## NaYRuH6 [F-43m]
ML-r²SCAN results
phonon zero-point energy EZP: 148 meV per atom

## orthorhombic LaAuO2 [Immm]
ML-r²SCAN results
phonon zero-point energy EZP: 47 meV per atom

## cubic Ni3In2Ti3O12 [Ia-3d]
ML-r2SCAN+U results
phonon zero-point energy EZP: 67 meV per atom

## KCaAsO4 [Pnma]
ML-r²SCAN results
phonon zero-point energy EZP: 64 meV per atom

## Cr3GaSnS2 [R-3m]
ML-r²SCAN results
phonon zero-point energy EZP: 36 meV per atom

## orthorhombic Tl4Bi2S5 [Pnma]
ML-r2SCAN+rVV10 results
phonon zero-point energy EZP: 21 meV per atom

## SrNiPuSe3 [Cmcm]
ML-r²SCAN results
phonon zero-point energy EZP: 23 meV per atom

## orthorhombic Al2Sm(CO3)2F3 [Pbcn]
ML-r²SCAN results
phonon zero-point energy EZP: 98 meV per atom